Task: estimate the ML-r²SCAN+rVV10 with HSE06 band edges result for β-gallia-structured Ga<sub>2</sub>O<sub>3</sub> (010) covered by Ag (001).
Answer: n-type barrier height 1.41 eV

Task: estimate the ML-r²SCAN+rVV10 with HSE06 band edges result for SnO2-terminated BaSnO<sub>3</sub> (001) covered by Sr (001).
Answer: n-type barrier height -0.74 eV

Task: estimate the ML-r²SCAN+rVV10 with HSE06 band edges result for Ti(0001) on SnO2(101) (rutile structure).
Answer: n-type barrier height -0.16 eV

Q: What does ML-r²SCAN+rVV10 with HSE06 band edges give for corundum-structured Ga<sub>2</sub>O<sub>3</sub> (0001) covered by Rh (111)?
A: The n-type barrier height is 2.14 eV.

Task: estimate the ML-r²SCAN+rVV10 with HSE06 band edges result for Mo(110) on BeO(11−20) (wurtzite structure).
Answer: n-type barrier height 4.96 eV

Q: What does ML-r²SCAN+rVV10 with HSE06 band edges give for AlPO<sub>4</sub> (10−12) covered by RuAl (110)?
A: The n-type barrier height is 2.86 eV.

Q: What does ML-r²SCAN+rVV10 with HSE06 band edges give for CaCO<sub>3</sub> (10−14) covered by Cr (110)?
A: The n-type barrier height is 2.88 eV.

Task: estimate the ML-r²SCAN+rVV10 with HSE06 band edges result for MoO<sub>3</sub> (100) covered by Ru (0001).
Answer: n-type barrier height 0.40 eV

Task: estimate the ML-r²SCAN+rVV10 with HSE06 band edges result for baddeleyite-structured ZrO<sub>2</sub> (111) covered by Mo (110).
Answer: n-type barrier height 1.21 eV

Q: What does ML-r²SCAN+rVV10 with HSE06 band edges give for polar orthorhombic hafnia-structured ZrO<sub>2</sub> (100) covered by Os (0001)?
A: The n-type barrier height is 1.98 eV.

Task: estimate the ML-r²SCAN+rVV10 with HSE06 band edges result for YAlO<sub>3</sub> (100) covered by Ga (010).
Answer: n-type barrier height 3.08 eV

Q: What does ML-r²SCAN+rVV10 with HSE06 band edges give for LiCl (110) covered by Ga (010)?
A: The n-type barrier height is 4.01 eV.

Q: What does ML-r²SCAN+rVV10 with HSE06 band edges give for YAlO<sub>3</sub> (100) covered by Pt (001)?
A: The n-type barrier height is 4.04 eV.

Task: estimate the ML-r²SCAN+rVV10 with HSE06 band edges result for YF<sub>3</sub> (001) covered by Tl (0001).
Answer: n-type barrier height 3.84 eV

Q: What does ML-r²SCAN+rVV10 with HSE06 band edges give for LiCl (001) covered by NiAl (110)?
A: The n-type barrier height is 4.51 eV.

Q: What does ML-r²SCAN+rVV10 with HSE06 band edges give for YTaO<sub>4</sub> (−111) covered by Co (0001)?
A: The n-type barrier height is 1.86 eV.

Q: What does ML-r²SCAN+rVV10 with HSE06 band edges give for Nb<sub>2</sub>O<sub>5</sub> (110) covered by Zn (0001)?
A: The n-type barrier height is 0.90 eV.

Task: estimate the ML-r²SCAN+rVV10 with HSE06 band edges result for LiCl (001) covered by Ag (001).
Answer: n-type barrier height 3.64 eV

Task: estimate the ML-r²SCAN+rVV10 with HSE06 band edges result for corundum-structured Al<sub>2</sub>O<sub>3</sub> (01−12) covered by Zr (0001).
Answer: n-type barrier height 3.32 eV

Q: What does ML-r²SCAN+rVV10 with HSE06 band edges give for Sc<sub>2</sub>Si<sub>2</sub>O<sub>7</sub> (110) covered by Pt<sub>3</sub>Sn (111)?
A: The n-type barrier height is 2.49 eV.

Q: What does ML-r²SCAN+rVV10 with HSE06 band edges give for PbWO<sub>4</sub> (101) covered by Pb (001)?
A: The n-type barrier height is 1.84 eV.

Task: estimate the ML-r²SCAN+rVV10 with HSE06 band edges result for Zr-terminated CaZrO<sub>3</sub> (010) covered by Ni (111).
Answer: n-type barrier height 2.45 eV

Q: What does ML-r²SCAN+rVV10 with HSE06 band edges give for CaTiO<sub>3</sub> (100) covered by AgMg (110)?
A: The n-type barrier height is 0.10 eV.

Task: estimate the ML-r²SCAN+rVV10 with HSE06 band edges result for Au(111) on YTaO4(010) (M′-fergusonite structure).
Answer: n-type barrier height 1.93 eV

Task: estimate the ML-r²SCAN+rVV10 with HSE06 band edges result for ZnTiO<sub>3</sub> (0001) covered by Ir (001).
Answer: n-type barrier height 2.30 eV

Task: estimate the ML-r²SCAN+rVV10 with HSE06 band edges result for Li-terminated LiAlO<sub>2</sub> (101) covered by Ti (0001).
Answer: n-type barrier height 1.41 eV

Q: What does ML-r²SCAN+rVV10 with HSE06 band edges give for Al-terminated LiAlO<sub>2</sub> (101) covered by TiAl (101)?
A: The n-type barrier height is 2.57 eV.

Task: estimate the ML-r²SCAN+rVV10 with HSE06 band edges result for Cu3Au(111) on Y2Si2O7(110) (thortveitite structure).
Answer: n-type barrier height 2.74 eV

Task: estimate the ML-r²SCAN+rVV10 with HSE06 band edges result for LaScO<sub>3</sub> (010) covered by Na (110).
Answer: n-type barrier height 1.93 eV

Q: What does ML-r²SCAN+rVV10 with HSE06 band edges give for Fe(110) on BaF2(111) (fluorite structure)?
A: The n-type barrier height is 2.87 eV.

Task: estimate the ML-r²SCAN+rVV10 with HSE06 band edges result for Sr-terminated SrHfO<sub>3</sub> (101) covered by Cu (111).
Answer: n-type barrier height 2.64 eV

Task: estimate the ML-r²SCAN+rVV10 with HSE06 band edges result for BeAl<sub>2</sub>O<sub>4</sub> (101) covered by Nb (110).
Answer: n-type barrier height 3.97 eV